| Formula | Symmetry | Case | Functional | Result |
|---|---|---|---|---|
| ZnGa2SeS3 | P-1 | - | ML-r2SCAN meta-GGA | electron density-of-states effective mass 0.23 m₀ |
| tetragonal Sr<sub>2</sub>MgTi<sub>3</sub>O<sub>9</sub> | P4/mmm | - | ML-r²SCAN+rVV10 | energy separation ΔE to the next valence band 0.00 eV |
| tetragonal Fr<sub>2</sub>AuI<sub>7</sub> | I4/mmm | - | ML-HSE06 hybrid DFT | electronic contribution to the polarizability 69 Å³ per formula unit |
| triclinic Sr<sub>3</sub>Ir<sub>2</sub>B<sub>6</sub>O<sub>16</sub> | P-1 | at 300 K | ML-r2SCAN meta-GGA | percentage of lattice thermal conductivity from wave-like tunnelling 11 |
| monoclinic Ca<sub>5</sub>La<sub>4</sub>Ru<sub>2</sub>N<sub>9</sub> | P2/m | - | ML-r²SCAN+rVV10 | cohesive energy with SOC 5.4 eV/atom |
| cubic SrPd<sub>3</sub>Se<sub>4</sub> | Pm-3n | - | ML-r2SCAN meta-GGA | interband imaginary permittivity ε″ at 0.5 eV 16 |
| orthorhombic CaAu<sub>2</sub>(SO<sub>4</sub>)<sub>4</sub> | Fdd2 | - | ML-r²SCAN + spin-orbit coupling | spin splitting Δ<sub>CB</sub> 0 meV |
| orthorhombic Y<sub>2</sub>IrPtAl<sub>4</sub> | Amm2 | - | ML-r2SCAN meta-GGA | single-crystal elastic constant C12 102 GPa |